Within ML-r2SCAN+rVV10, monoclinic SnMn2Cs4GeTe8 in Cc, monoclinic (temperature: 300) is found to have a direction-averaged phonon thermal conductivity of the isotopically pure crystal at 300 K from the Boltzmann transport equation with r2SCAN of 0.260 W/m-K. trigonal Zr2CO2 in P-3m1, trigonal (calculated at 300 K) was studied in ML-r2SCAN, where its isotopically pure lattice thermal conductivity equals 14.0 W/m-K. Sr2Mn3O8 in C2/m (at 300 K) was studied in ML-r2SCAN+U, where its isotopically pure lattice thermal conductivity equals 11.6 W/m-K. monoclinic Zn3Hg3Rb4Ge2Te12 in C2/c, monoclinic (temperature: 300) was studied in ML-r2SCAN, where its direction-averaged phonon thermal conductivity of the isotopically pure crystal at 300 K from the Boltzmann transport equation with r2SCAN equals 0.256 W/m-K. orthorhombic FeS2 in Pnnm, orthorhombic (calculated at 300 K) was studied in ML-r2SCAN, where its isotopically pure lattice thermal conductivity equals 63 W/m-K. orthorhombic Y2Ba2S5 in Pbam, orthorhombic was studied in ML-r2SCAN, where its direction-averaged phonon thermal conductivity of the isotopically pure crystal at 300 K from the Boltzmann transport equation with r2SCAN equals 2.11 W/m-K. cubic Mg7Cs9Cl23 in Pm-3n, cubic (calculated at 300 K) was studied in ML-r2SCAN, where its isotopically pure lattice thermal conductivity equals 0.64 W/m-K. Within ML-r2SCAN, orthorhombic MgSHF in Pnma, orthorhombic (calculated at 300 K) is found to have an isotopically pure lattice thermal conductivity of 5.6 W/m-K. hexagonal GeSi2N4 in P63/m, hexagonal (calculated at 300 K) was studied in ML-r2SCAN, where its isotopically pure lattice thermal conductivity equals 107 W/m-K. Within ML-r2SCAN, tetragonal TiZrHf4Ge2O16 in I-4, tetragonal (calculated at 300 K) is found to have an isotopically pure lattice thermal conductivity of 3.7 W/m-K. Within ML-r2SCAN, BaHf4O9 in Pmmn (at 300 K) is found to have an isotopically pure lattice thermal conductivity of 3.3 W/m-K. Mg2MoO4(TeO3) in P21 was studied in ML-r2SCAN, where its direction-averaged phonon thermal conductivity of the isotopically pure crystal at 300 K from the Boltzmann transport equation with r2SCAN equals 2.25 W/m-K. orthorhombic VAgS3 in Pnma, orthorhombic (calculated at 300 K) was studied in ML-r2SCAN, where its isotopically pure lattice thermal conductivity equals 1.19 W/m-K. Within ML-r2SCAN, monoclinic C12H11N3O5 in P21, monoclinic (calculated at 300 K) is found to have an isotopically pure lattice thermal conductivity of 1.37 W/m-K. CaMo2O4 in Pmmn (at 300 K) was studied in ML-r2SCAN, where its isotopically pure lattice thermal conductivity equals 12.1 W/m-K. Within ML-r2SCAN+rVV10, RhSbS in Pbca is found to have a direction-averaged phonon thermal conductivity of the isotopically pure crystal at 300 K from the Boltzmann transport equation with r2SCAN of 19.5 W/m-K. monoclinic ZrMg3Hf2O6F6 in P21/c, monoclinic was studied in ML-r2SCAN, where its direction-averaged phonon thermal conductivity of the isotopically pure crystal at 300 K from the Boltzmann transport equation with r2SCAN equals 5.3 W/m-K. tetragonal SnMnSr3O7 in I4mm, tetragonal (calculated at 300 K) was studied in ML-r2SCAN+U, where its isotopically pure lattice thermal conductivity equals 4.3 W/m-K. LaF3 in I23 (at 300 K) was studied in ML-r2SCAN, where its isotopically pure lattice thermal conductivity equals 2.23 W/m-K. orthorhombic I2CdCl4 in Pnma, orthorhombic (calculated at 300 K) was studied in ML-r2SCAN+U, where its isotopically pure lattice thermal conductivity equals 0.52 W/m-K. orthorhombic BeGeAs2 in Pca21, orthorhombic (calculated at 300 K) was studied in ML-r2SCAN+rVV10, where its isotopically pure lattice thermal conductivity equals 43 W/m-K. Within ML-r2SCAN+U, SnF2 in Pa-3 (at 300 K) is found to have an isotopically pure lattice thermal conductivity of 0.95 W/m-K. Within ML-r2SCAN, monoclinic AlAgSSe in Cc, monoclinic (temperature: 300) is found to have a direction-averaged phonon thermal conductivity of the isotopically pure crystal at 300 K from the Boltzmann transport equation with r2SCAN of 0.74 W/m-K. Within ML-r2SCAN, rhombohedral MoSO6 in R-3, rhombohedral (calculated at 300 K) is found to have an isotopically pure lattice thermal conductivity of 7.7 W/m-K. Within ML-r2SCAN, tetragonal SnBe7Cu2Se10 in P-421m, tetragonal (temperature: 300) is found to have a direction-averaged phonon thermal conductivity of the isotopically pure crystal at 300 K from the Boltzmann transport equation with r2SCAN of 11.6 W/m-K. cubic GeOSe in P213, cubic (temperature: 300) was studied in ML-r2SCAN, where its direction-averaged phonon thermal conductivity of the isotopically pure crystal at 300 K from the Boltzmann transport equation with r2SCAN equals 1.35 W/m-K. Within ML-r2SCAN, Ba2ScSbO6 in Fm-3m (at 300 K) is found to have an isotopically pure lattice thermal conductivity of 9.2 W/m-K. Within ML-r2SCAN, orthorhombic Ca4N2S in Pnma, orthorhombic (calculated at 300 K) is found to have an isotopically pure lattice thermal conductivity of 2.99 W/m-K. Within ML-r2SCAN+rVV10, Sr4MgTe5 in R3m is found to have a direction-averaged phonon thermal conductivity of the isotopically pure crystal at 300 K from the Boltzmann transport equation with r2SCAN of 1.77 W/m-K. Within ML-r2SCAN+rVV10, YAgTeS in P21 (at 300 K) is found to have an isotopically pure lattice thermal conductivity of 1.05 W/m-K. Within ML-r2SCAN+U, triclinic BaSrS2O8 in P-1, triclinic (calculated at 300 K) is found to have an isotopically pure lattice thermal conductivity of 1.09 W/m-K. Within ML-r2SCAN, orthorhombic FeBiO3 in Pna21, orthorhombic (calculated at 300 K) is found to have an isotopically pure lattice thermal conductivity of 2.57 W/m-K.